Machine-learning estimates, not calculations

ML-estimated HSE06 predicts that As replacing a N atom next to a Ga_Al substitution in wurtzite AlN (remark: shallow levels aren't counted) has a ε(+3/+2) measured down from the conduction band edge of 5.12 eV.